Learned estimates of DFT results for known or invented materials (not simulated directly).

At the ML-DFT-r2SCAN level, Hf4Ga3Co10Si3B4 (P4/mmm) shows a formation energy of -0.56 eV per atom.

At the ML-r2SCAN+rVV10 level, Ba₃PdO (Pm3̄m) shows a shear modulus of 17.9 GPa.

At the ML-r2SCAN+rVV10 level, amorphous S₀.₅₇Si₀.₄₃ (remark: a learned potential made the glass) shows a formation energy of -0.47 eV/atom.

According to ML-DFT-r2SCAN, the (-111) surface of Y12Pd3S7O14 (P1) has an ionization potential of 4.71 eV.

At the ML-DFT-r2SCAN level, a dilute Ge solute in Nb (P63/mmc) shows a heat of solution from its element of -1.12 eV.

At the ML-r2SCAN+rVV10 level, C2/m Ni3Sn4(001) on Pnma GaO2H(100) (remark: this method failed a lab check) shows a work of separation of 0.51 J/m².

According to ML-DFT-r2SCAN, BaCa3Al3ZnPd3 (P4mm) has a formation energy of -0.59 eV per atom.

At the ML-r2SCAN+rVV10 level, amorphous Si₀.₇₅B₀.₁₄Sr₀.₁₁Ox (remark: a learned potential made the glass) shows a density of 2.48 g/cm³.

At the ML-r2SCAN+rVV10 level, GaZn3In2Te6 (P-3m1) shows a shear modulus of 19.0 GPa.

At the ML-HSE06 + spin-orbit coupling level, Al0.125Ga0.875Sb/In0.3125Al0.4375Ga0.25Sb on In0.25Al0.75Sb(001) (remark: this method failed a lab check) shows a hole barrier from the first layer into the second of 0.21 eV.

At the ML-DFT-r2SCAN level, Ba₃Pb₂W₅O₂₀ (110) (C222₁) shows an ionization potential of 6.33 eV.

At the ML-DFT-r2SCAN level, CaNiAl₂ (C2/m) shows a formation energy of -0.48 eV per atom.

According to ML-DFT-HSE06, BaCuZn₂F₈ (P1̄) has an electronic permittivity of 2.24.

According to ML-DFT-r2SCAN, a film of N₃Ta on SiO₂ (remark: a learned potential made the glass) has a unrelaxed work of separation of 0.99 J/m².

At the ML-r2SCAN+rVV10 level, BaCa₂P₂ (P3̄m1) shows a hole mass of 1.85 m_e.

According to ML-r2SCAN and HSE06, LiCaVO4 (Imma) has a static dielectric constant of 10.6.

According to an ML model of the study of a defect (r2SCAN, against HSE06's band edges), Sn on In's site in InAlP2 (P-4m2) (remark: further charges may be stable) has a defect's formation energy in mid-gap, under the growth that favours it of 0.09 eV.

At the ML-r2SCAN, quasi-harmonic to first order level, ordered Zr₀.₆Ti₀.₄Si (P6₃/mmc) shows a mean linear thermal expansion at 300 K by r2SCAN of 8.1 10⁻⁶/K.

At the ML-DFT-r2SCAN level, Ca₂IrRh₄Al (001) (I4/mmm) shows an adsorption energy of CO by r2SCAN of -2.21 eV.

According to ML-r2SCAN+rVV10 with HSE06 band edges, the Ti₉Se₂(010) [Pbam]/ZnSe(100) [F4̄3m] interface (remark: this method failed a lab check) has an electron barrier of 0.94 eV.

At the ML-DD-RSH-CAM with spin-orbit coupling level, Ga₄Te₄SeS (Imm2) shows a predicted band gap of 1.88 eV.

At the ML-r2SCAN+rVV10 level, Fm-3m VN(100) on Fm-3m BaSe(100) (remark: this method failed a lab check) shows a work of separation of 0.62 J/m².

According to ML-DFT-r2SCAN, amorphous Co₀.₆₆Ge₀.₃₄ (remark: a learned potential made the glass) has a density of 8.60 g/cm³.

According to ML-DFT-HSE06, amorphous S₀.₈₅Te₀.₁₅ (remark: a learned potential made the glass) has a predicted gap without tail states of 2.44 eV.